# Machine-learning estimates for possibly hypothetical materials

With ML-r²SCAN+D4, we obtain for GaGeH3CO3 (space group R-3) a bulk modulus B_0 of 27.7 GPa.
With ML-r2SCAN meta-GGA, we obtain for Sc3BiSb2 (space group Cmcm) a shear modulus μ of 39.8 GPa.
Calculations on cubic Li2O(111) on tetragonal BaMoO4(101) with ML-r²SCAN+rVV10 with HSE06 band edges yield a barrier height for holes going from Li2O to BaMoO4 of 2.12 eV.
With ML-r2SCAN meta-GGA, we obtain for a dilute Al impurity in Nb an E_sol relative to the pure solute element of -0.75 eV.